LiMnCoF6 in P321, lithium interstitial migration, ion charge: 1, path: the easiest by ML-HSE06 on a learned potential's paths => migration barrier 0.20 eV